Estimates for ideal, clean interfaces

Calculations on the Pm$\bar{3}$m HfRu (100)/Cmcm ScSi (111) interface with estimated r2SCAN+rVV10 yield an interfacial work of separation of 4.2 J m⁻².
Calculations on the Pm$\bar{3}$m TiRu (110)/R$\bar{3}$ ZnSnF$_{6}$ (01$\bar{1}$2) interface with estimated r2SCAN+rVV10 (remark: this method failed a lab check: work of separation) yield an interfacial work of separation of 1.6 J m⁻².